Surrogate-model predictions

| Compound | Symmetry | System | Functional | Remark | Result |
|---|---|---|---|---|---|
| zinc-blende GaAs | F-43m | F on As's site next to a vacancy of Ga | estimated hybrid DFT (HSE06) | - | E_bind (isolated defects minus complex) for F_As^{2+} + V_Ga^{2-} -> (F_As-V_Ga)^{0} 2.52 eV |
| alpha-quartz GeO2 | P3_121 | Zn-Cu pair (Zn_Ge–Cu_i) | ML-predicted hybrid DFT (HSE06) | shallow levels aren't counted | (1+/0) level relative to the valence band maximum 1.44 eV |
| zircon-type ZrSiO4 | - | Ta-H pair (Ta_Zr–H_i) | surrogate hybrid DFT (HSE06) | shallow levels aren't counted | (2+/0) level relative to the valence band maximum 4.04 eV |
| monoclinic ZrO2 | P21/c | vacancy of O next to interstitial K | surrogate hybrid DFT (HSE06) | - | E_bind (isolated defects minus complex) for V_O^{1-} + K_i^{0} -> (V_O-K_i)^{1-} 1.06 eV |
| beta-Si3N4 | - | Ba-H pair (Ba_Si–H_i) | ML-predicted hybrid DFT (HSE06) | shallow levels aren't counted | (1-/3-) level's depth below the conduction band minimum 0.76 eV |
| Si2N2O | Cmc21 | Sr on Si's site next to a vacancy of N | ML-hybrid DFT (HSE06) | shallow levels aren't counted | (2+/1+) level's depth below the conduction band minimum 5.92 eV |
| bixbyite In2O3 | Ia-3 | Cl-Na pair (Cl_O–Na_i) | ML-predicted hybrid DFT (HSE06) | - | E_bind (isolated defects minus complex) for neutral pair from neutral constituents -0.29 eV |
| tetragonal rutile SnO2 | - | La-Mo pair (La_Sn–Mo_Sn) | surrogate hybrid DFT (HSE06) | - | E_bind (isolated defects minus complex) for La_Sn^{0} + Mo_Sn^{2+} -> (La_Sn-Mo_Sn)^{2+} 0.6 eV |
| hexagonal La2O3 | P-3m1 | As-C pair (As_La–C_O) | ML-hybrid DFT (HSE06) | shallow levels aren't counted | (1-/2-) level relative to the valence band maximum 3.69 eV |
| zinc-blende SiGe | F-43m | O on Si's site next to P on Si's site, an ordered alloy | surrogate hybrid DFT (HSE06) | - | E_bind (isolated defects minus complex) for O_Si^{0} + P_Si^{1+} -> (O_Si-P_Si)^{1+} 0.45 eV |
| 2H-WSe2 | - | Na-Sb pair (Na_W–Sb_W) | ML-predicted hybrid DFT (HSE06) | shallow levels aren't counted | (2-/3-) level relative to the valence band maximum 1.23 eV |
| monoclinic Ga2O3 | - | Fe-Si pair (Fe_Ga–Si_O) | ML-hybrid DFT (HSE06) | shallow levels aren't counted | (3+/1+) level relative to the valence band maximum 2.43 eV |
| alpha-quartz SiO2 | - | C-Zn pair (C_Si–Zn_Si) | estimated hybrid DFT (HSE06) | - | E_bind (isolated defects minus complex) for C_Si^{0} + Zn_Si^{0} -> (C_Si-Zn_Si)^{0} 1.32 eV |
| HfZrO4 | Pc | La-vacancy pair (La_Zr–V_Zr), modeled as an ordered alloy | ML-hybrid DFT (HSE06) | - | E_bind (isolated defects minus complex) for La_Zr^{1+} + V_Zr^{0} -> (La_Zr-V_Zr)^{1+} 1.44 eV |
| Y2O3 | Ia-3 | W migration by the vacancy mechanism, bixbyite, on Y's site, paired with a vacancy of Y, charge -2 | ML-predicted DFT (r2SCAN) | - | migration barrier 3.15 eV |
| anatase TiO2 | I41/amd | Mo on Ti's site next to Y on Ti's site | estimated hybrid DFT (HSE06) | shallow levels aren't counted | (1+/0) level relative to the valence band maximum 3.01 eV |